Machine-learning estimates, not calculations

| Compound | Functional | Remark | Work of separation [J/m²] |
|---|---|---|---|
| Co(0001) on top of C-terminated antiperovskite-structured Ti3AlC(111) | surrogate r2SCAN+rVV10 | this method has passed no lab check, and failed one on pairs that react | 4.48 |